compound, theory, mass density [g/cm^3]
amorphous Sc0.54Si0.42Hf0.04O1.73, an ML model of a learned potential, 3.30
amorphous Ge15Se44Te41, an ML model of a learned potential, 4.76